# Machine-learning estimates for known or invented materials (not simulated directly)

LaInO3 (space group R-3), (01-12) surface, from the bulk band edges
functional: ML-DFT (r2SCAN)
ionization potential (IP): 5.19 eV